| crystal | symmetry | functional | states at Fermi level [per eV per atom] |
|---|---|---|---|
| Ti4GaRu3 | I4/mmm, no. 139 | ML-r2SCAN | 0.38 |